Estimates for ideal, clean interfaces

With estimated r2SCAN+rVV10, we obtain for monoclinic Co$_{2}$Al$_{9}$(101) on a 6H SiC(0001)A substrate (remark: this method failed a lab check: work of separation) an interfacial work of separation of 4.4 J/m2.
With estimated r2SCAN+rVV10, we obtain for rhombohedral GeTe(11$\bar{2}$0) on a cubic Xe(110) substrate an interfacial work of separation of 0.2 J/m2.
Calculations on hexagonal Zn(0001) on an orthorhombic Ag$_{2}$SO$_{4}$(111) substrate with estimated r2SCAN+rVV10 (remark: this method failed a lab check: work of separation) yield an interfacial work of separation of 1 J/m2.
Calculations on Fm-3m Pd(110) on P42/mnm Ti2N(110) with estimated r2SCAN+rVV10 yield an interfacial work of separation of 5.7 J/m2.
Calculations on cubic YPt$_{3}$(100) on a rhombohedral RbHoO$_{2}$(10$\bar{1}$1) substrate with estimated r2SCAN+rVV10 (remark: this method failed a lab check: work of separation) yield an interfacial work of separation of 0.8 J/m2.
With estimated r2SCAN+rVV10, we obtain for P-4m2 AlInP2(001) [zincblende (100)] on Pm-3m SrZrO3(110) an interfacial work of separation of 0.8 J/m2.
Calculations on Pu2C3-type Y$_{2}$C$_{3}$(100) on an orthorhombic Sr$_{3}$As$_{4}$(110) substrate with estimated r2SCAN+rVV10 (remark: this method failed a lab check: work of separation) yield an interfacial work of separation of 1.3 J/m2.
With estimated r2SCAN+rVV10, we obtain for rhombohedral MoB$_{2}$(10$\bar{1}$1) on a hexagonal CdSe(11$\bar{2}$0) substrate (remark: this method failed a lab check: work of separation) an interfacial work of separation of 1.7 J/m2.
With estimated r2SCAN+rVV10, we obtain for P-3m1 Zr5Te6(11-20) on R-3m LiPb(10-11) an interfacial work of separation of 1.2 J/m2.
Calculations on cubic FeNi$_{3}$(111) on a cubic GaSb(100) substrate with estimated r2SCAN+rVV10 (remark: this method failed a lab check: work of separation) yield an interfacial work of separation of 2.3 J/m2.
Calculations on tetragonal Hf$_{2}$Ge(211) on a fcc Pt(100) substrate with estimated r2SCAN+rVV10 yield an interfacial work of separation of 5.7 J/m2.
Calculations on cubic InSb(110) on a rhombohedral PrAlO$_{3}$(10$\bar{1}$4) substrate with estimated r2SCAN+rVV10 yield an interfacial work of separation of 0.5 J/m2.